Learned estimates of DFT results for real and hypothetical materials (not simulated directly).

ML-DFT-HSE06 run on Mg2BeNbB3O10 [P21, No. 4] finished: electronic permittivity = 3.24
ML-r²SCAN+U and HSE06 run on Sr2CrO4 [I4/mmm] finished: electronic permittivity = 4.69
ML-DFT-r2SCAN run on ScGaO3 [C2/c, No. 15] finished: electronic permittivity = 3.86
ML-DFT-r2SCAN run on La(SO4)Cl [P21/c] finished: electronic permittivity by r2SCAN = 3.17
ML-r²SCAN+U and HSE06 run on NaMnFeF6 [P321, No. 150] finished: electronic permittivity = 2.24
ML-DFT-HSE06 run on Sr5Fe3O12F [P21, No. 4] finished: electronic permittivity = 4.44
ML-DFT-HSE06 run on ScAsS3 [Ama2] finished: electronic permittivity = 6.10
ML-r²SCAN and r²SCAN+rVV10 run on CaEr2S4 [Pnma, No. 62] finished: electronic permittivity = 5.62